crystal	space group	system	method	remark	ionisation energy [eV]
ordered Nd2YMgO5Br0.25Cl0.75	P1, #1	(-311) facet, from the bulk band edges	ML-DFT-HSE06	4f levels left out	6.49